All values below are estimates from a machine-learned model of what the named method would give, not calculations or measurements. Some random noise has been added.

System: Sb occupying one In site in the first coordination shell of a single Ti interstitial in InP; functional: ML-predicted HSE06; pair binding strength (energy by which the neutral pair lies below its separate neutral constituents): 0.7 eV.
The ML-predicted HSE06 functional places the neutral-pair binding energy for the Re_Zn substitutional defect adjacent to the Ga monovacancy in InGaZnO4 at 5.4 eV.
Our ML-predicted HSE06 estimate of the binding energy (drop in energy from two distant neutral defects to one neutral pair) for C at an interstitial site paired with the Bi_S substitutional defect at nearest-neighbour distance in bulk 2H-MoS2 is 0.9 eV.
We report the ML-predicted HSE06 stepwise interstitial binding energy for an interstitial Ag atom trapped by a dopant-vacancy complex of composition Ge3V in Si (Fd-3m) (remark: all defects neutral) as 4.4 eV.
ML-predicted r2SCAN segregation energy (negative when the best interface site is more stable than a site inside the semiconductor) for a single Zr interstitial in the interfacial region of amorphous TiO2/Ge(001) (remark: an idealized interface; a learned potential made the glass): -6.5 eV.
In the case of a pair of adjacent defects in SiC (F-43m) comprising Sb at a site normally held by Si and Cl substituting for C (remark: all defects neutral), the defect-defect binding energy from ML-predicted HSE06 is 0.49 eV.
The pairing energy (isolated neutral defects minus neutral pair, positive if bound) obtained with ML-predicted HSE06 for a complex of an extra Al atom between lattice sites and the C-on-Te substitution at nearest-neighbour separation in zinc-blende CdTe is 3.44 eV.
Using ML-predicted r2SCAN, we find that the bulk-to-interface transfer energy (dopant energy at the best interface site minus that in the semiconductor) for Bi on a host lattice site at an interface site in the RuO2/Si(110) stack (remark: an idealized interface) is about -1.1 eV.
Based on ML-predicted r2SCAN, the energy of segregation (dopant at the optimal interface site minus dopant in the semiconductor) for a single S interstitial at the interface between ErSi and Si(110) (remark: an idealized interface) is estimated at -2.85 eV.
With exchange and correlation described by ML-predicted r2SCAN, the dopant segregation energy for substitutional Se at the interface of Zr6FeAl2 on Si(001) (remark: an idealized interface) is -3.5 eV.
Method: ML-predicted HSE06; property: pair binding strength (energy by which the neutral pair lies below its separate neutral constituents); structure: a complex of interstitial Cr and the Zr_i defect at nearest-neighbour separation in crystalline InGaZnO4, with Ga and Zn ordered in rows; value: -0.2 eV.
Applied to the Bi_O substitutional defect in the first coordination shell of Ag at a site normally held by Sn in SnO2 (P42/mnm), ML-predicted HSE06 gives the binding energy (cost of moving the two defects far apart, all species neutral) as 4.6 eV.
